Neural-network predictions:

[ML-DFT (r2SCAN)] Mg4NiO4(OH)2 (space group F222) (remark: without LO-TO splitting): highest zone-center phonon = 2949 cm⁻¹
[ML-r2SCAN+rVV10] monoclinic Hf2Se3S (space group Pm) (remark: without LO-TO splitting): highest zone-center phonon = 294 cm⁻¹
[ML-DFT (r2SCAN)] rhombohedral Na4RuCl6O12 (space group R-3) (remark: without LO-TO splitting): highest zone-center phonon = 945 cm⁻¹
[ML-hybrid DFT (HSE06)] hexagonal yttrium scandate (space group P63cm) (remark: without LO-TO splitting): highest zone-center phonon = 701 cm⁻¹
[ML-DFT (r2SCAN)] tetragonal ZnHgSi2P4 (space group I-4) (remark: without LO-TO splitting): highest zone-center phonon = 484 cm⁻¹
[ML-DFT (r2SCAN)] hexagonal ZrSrBaSbSeO2 (space group P-6m2) (remark: without LO-TO splitting): highest zone-center phonon = 566 cm⁻¹
[ML-r2SCAN+rVV10] Zn2Ga6AsPS8 (space group P-3m1) (remark: without LO-TO splitting): highest zone-center phonon = 435 cm⁻¹
[ML-DFT (r2SCAN)] Ba4Nb3F20 (space group Cc) (remark: without LO-TO splitting): highest zone-center phonon = 621 cm⁻¹
[ML-r2SCAN+rVV10] Ge5Se6 (space group C2/m) (remark: without LO-TO splitting): highest zone-center phonon = 202 cm⁻¹
[ML-r2SCAN+rVV10] monoclinic PbMn5Ti3FrSe14 (space group C2/m) (remark: without LO-TO splitting): highest zone-center phonon = 282 cm⁻¹
[ML-r2SCAN+U] rhombohedral Ti3Mg2YS8 (space group R-3m) (remark: without LO-TO splitting): highest zone-center phonon = 383 cm⁻¹
[ML-r2SCAN+rVV10] ScAs3S6 (space group P21/c) (remark: without LO-TO splitting): highest zone-center phonon = 399 cm⁻¹
[ML-DFT (r2SCAN)] cubic Al7Y6O16 (space group I-43d) (remark: without LO-TO splitting): highest zone-center phonon = 820 cm⁻¹
[ML-r2SCAN+U] tetragonal Rh2Sr3O6 (space group I4/mmm) (remark: without LO-TO splitting): highest zone-center phonon = 624 cm⁻¹
[ML-DFT (r2SCAN)] orthorhombic Sc9PPdC4 (space group Pna21) (remark: without LO-TO splitting): highest zone-center phonon = 567 cm⁻¹
[ML-DFT (r2SCAN)] Al3OF7 (space group C2) (remark: without LO-TO splitting): highest zone-center phonon = 799 cm⁻¹
[ML-r2SCAN+U] Hf(NaF4)F (space group C2/c) (remark: without LO-TO splitting): highest zone-center phonon = 619 cm⁻¹
[ML-DFT (r2SCAN)] monoclinic SnCu2Cs2O4 (space group C2/c) (remark: without LO-TO splitting): highest zone-center phonon = 724 cm⁻¹
[ML-r2SCAN+rVV10] triclinic Re4PS8Br2 (space group P-1) (remark: without LO-TO splitting): highest zone-center phonon = 568 cm⁻¹
[ML-r2SCAN+rVV10] monoclinic Ta2Rb3AsS11 (space group Cc) (remark: without LO-TO splitting): highest zone-center phonon = 506 cm⁻¹
[ML-DFT (r2SCAN)] CaLuY2Co4C4 (space group P-42m) (remark: without LO-TO splitting): highest zone-center phonon = 851 cm⁻¹
[ML-DFT (r2SCAN)] hexagonal GaCoC6N6 (space group P63/mmc) (remark: without LO-TO splitting): highest zone-center phonon = 2400 cm⁻¹
[ML-r2SCANh] NdTcO4 (space group P21/c) (remark: without LO-TO splitting): highest zone-center phonon = 816 cm⁻¹
[ML-r2SCAN+U] orthorhombic Rb2IrSeO4F3 (space group Pbcn) (remark: without LO-TO splitting): highest zone-center phonon = 917 cm⁻¹
[ML-DFT (r2SCAN)] BaAg2F8 (space group I-4) (remark: without LO-TO splitting): highest zone-center phonon = 603 cm⁻¹
[ML-r2SCAN+rVV10] orthorhombic SnMgSb (space group Pnma) (remark: without LO-TO splitting): highest zone-center phonon = 241 cm⁻¹
[ML-PBEsol+U] monoclinic Bi2CuO6 (space group C2/m) (remark: without LO-TO splitting): highest zone-center phonon = 592 cm⁻¹
[ML-DFT (r2SCAN)] rhombohedral LuAP (space group R-3c) (remark: without LO-TO splitting): highest zone-center phonon = 762 cm⁻¹
[ML-DFT (r2SCAN)] rhombohedral AgSO4H (space group R3) (remark: without LO-TO splitting): highest zone-center phonon = 3277 cm⁻¹
[ML-DFT (r2SCAN)] orthorhombic Sc2LiNaF8 (space group Cmcm) (remark: without LO-TO splitting): highest zone-center phonon = 590 cm⁻¹
[ML-r2SCAN+U] Co3CuS4 (space group P-43m) (remark: without LO-TO splitting): highest zone-center phonon = 361 cm⁻¹
[ML-DFT (r2SCAN)] triclinic W2ZnCuO8 (space group P1) (remark: without LO-TO splitting): highest zone-center phonon = 924 cm⁻¹